Learned estimates of DFT results (not calculations).

| Crystal | Space group | Functional | Minimum plasma frequency [eV] |
|---|---|---|---|
| BaMgAs | P4/nmm, #129 | ML-r2SCAN+rVV10 | 1.78 |
| Mn3Ti2Pt3 | Cmmm, #65 | ML-r2SCAN | 2.62 |
| BaMn2 | P6_3/mmc, #194 | ML-r2SCAN | 1.28 |
| Ag3Te | R-3m, #166 | ML-r2SCAN+rVV10 | 3.94 |
| Sr2ZnRhO5 | Cmc2_1, #36 | ML-r2SCAN | 0.11 |
| CoGeON | P4/mmm, #123 | ML-r2SCAN | 2.82 |
| Nb2BeSi | C2 | ML-r2SCAN | 2.22 |
| La4Ir2In | I-42d, #122 | ML-r2SCAN | 1.64 |
| ZrMn2Ni | P4mm | ML-r2SCAN | 1.97 |
| HfPdAs | Pnma, #62 | ML-r2SCAN | 2.37 |
| PdPtGa5 | P4/mmm, #123 | ML-r2SCAN | 6.26 |
| Zr5AgIn3 | P-42_1m, #113 | ML-r2SCAN | 1.64 |
| NbRu2B4 | Immm, #71 | ML-r2SCAN | 3.90 |
| Zr5Cu3Rh | Imm2, #44 | ML-r2SCAN | 2.05 |
| Y3Cu2Al | P-3m1, #164 | ML-r2SCAN | 2.93 |
| Sc5FeBi2 | I4/mcm, #140 | ML-r2SCAN | 1.33 |
| RbMnSe2 | I-4m2 | ML-r2SCAN+rVV10 | 1.53 |
| Zr3PdS | Cmcm | ML-r2SCAN | 2.38 |
| Fe2SiRu2 | Imma, #74 | ML-r2SCAN | 3.00 |
| Mg3FePt12 | P4/mmm, #123 | ML-r2SCAN | 4.18 |
| La2CuS4 | P2_1/m, #11 | ML-r2SCAN | 0.25 |
| Y2CuNi4Sn3 | C2/m, #12 | ML-r2SCAN | 2.94 |
| Cu6GaPa | Pmm2, #25 | ML-r2SCAN | 3.29 |
| Mg2TiSn3 | P4/mmm, #123 | ML-r2SCAN | 3.42 |
| MgPt2S4 | Imma, #74 | ML-r2SCAN | 1.29 |
| Sr3Nb6Cr3P3N8 | R3m | ML-r2SCAN | 0.29 |
| BiGeS2 | P-1 | ML-r2SCAN | 0.55 |
| Hf3Pt7Si4 | C2/m, #12 | ML-r2SCAN | 2.11 |
| Hf3Mg2AlNi12Pt6 | R3m, #160 | ML-r2SCAN | 2.00 |
| CaNbPt3 | Pnma, #62 | ML-r2SCAN | 2.29 |
| BaMn3NbB3Ir17 | P3_121, #152 | ML-r2SCAN | 1.77 |
| LaCoSi2 | R-3m, #166 | ML-r2SCAN | 2.55 |